# Neural-network predictions for materials that may not exist (not calculations)

compound; symmetry; case; functional; remark; formation energy with Fermi level at valence band top (charge 0) [eV]
MoSeS; No. 187; S_Se defect, at the defect's most favorable μ limit; ML-r2SCAN+rVV10 with HSE06 band edges; further charges may be stable; -0.1
Ba7HfB6O18; No. 148; v_B defect, at the defect's most favorable μ limit; ML-r2SCAN with HSE06 band edges; further charges may be stable; 3.1
ZnCd7Te8; No. 216; Br_Te defect, at the defect's most favorable μ limit; ML-r2SCAN+rVV10 with HSE06 band edges; further charges may be stable; 1.1
SnTiO4; No. 8; Rh_Sn defect, at the defect's most favorable μ limit; ML-r2SCAN with HSE06 band edges; further charges may be stable; 0.5
polar orthorhombic ZrO2; -; O_i defect, at the defect's most favorable μ limit; ML-r2SCAN with HSE06 band edges; further charges may be stable; 2.7
SnBi12O20; No. 197; Fe_Sn defect, at the defect's most favorable μ limit; ML-r2SCAN with HSE06 band edges; further charges may be stable; 0.4
TaYO4; No. 13; v_Ta defect, at the defect's most favorable μ limit; ML-r2SCAN with HSE06 band edges; further charges may be stable; 6.0
CaSr3O4; No. 65; N_O defect, at the defect's most favorable μ limit; ML-r2SCAN with HSE06 band edges; further charges may be stable; 1.0
SnHf3Ca4O12; No. 2; v_Sn defect, at the defect's most favorable μ limit; ML-r2SCAN with HSE06 band edges; further charges may be stable; 7.0
AgBaSb; No. 194; O_Sb defect, at the defect's most favorable μ limit; ML-r2SCAN+rVV10 with HSE06 band edges; further charges may be stable; 3.1
Mg4Te3Se; No. 215; v_Mg defect, at the defect's most favorable μ limit; ML-r2SCAN+rVV10 with HSE06 band edges; further charges may be stable; 2.5
Ga2O3; No. 167; H_i defect, at the defect's most favorable μ limit; ML-r2SCAN with HSE06 band edges; further charges may be stable; 2.8
Ba3V2O8; No. 166; K_Ba defect, at the defect's most favorable μ limit; ML-r2SCAN with HSE06 band edges; further charges may be stable; 1.2
BaMgBiF; P4/nmm; Cl on F's site, in the growth that favours it most; ML-r2SCAN+rVV10 with HSE06 band edges; further charges may be stable; 1.5
ZnMgTe2; No. 122; Zn_Mg defect, at the defect's most favorable μ limit; ML-r2SCAN+rVV10 with HSE06 band edges; further charges may be stable; 0.0
GaBN2; No. 122; Be_B defect, at the defect's most favorable μ limit; ML-r2SCAN with HSE06 band edges; further charges may be stable; 1.6
Ag2ZnSiTe2As2; C2; Te vacancy, in the growth that favours it most; ML-r2SCAN with HSE06 band edges; further charges may be stable; 1.4
SnInCuSe4; No. 82; Sn_In defect, at the defect's most favorable μ limit; ML-r2SCAN+rVV10 with HSE06 band edges; further charges may be stable; 0.8
Ga4CdAs4S; No. 160; N_S defect, at the defect's most favorable μ limit; ML-r2SCAN with HSE06 band edges; further charges may be stable; 2.0
Y3LaTe6; No. 11; La_Y defect, at the defect's most favorable μ limit; ML-r2SCAN+rVV10 with HSE06 band edges; further charges may be stable; 0.1
RhScSrS4; No. 160; F_S defect, at the defect's most favorable μ limit; ML-r2SCAN+rVV10 with HSE06 band edges; further charges may be stable; 1.7
V3AlO9; No. 15; Mo_V defect, at the defect's most favorable μ limit; ML-r2SCAN with HSE06 band edges; further charges may be stable; 0.7
ScPSe3; No. 11; Se_P defect, at the defect's most favorable μ limit; ML-r2SCAN+rVV10 with HSE06 band edges; further charges may be stable; 0.8
InN; Fm-3m; Pm on In's site, in the growth that favours it most; ML-r2SCAN with HSE06 band edges; further charges may be stable; 0.6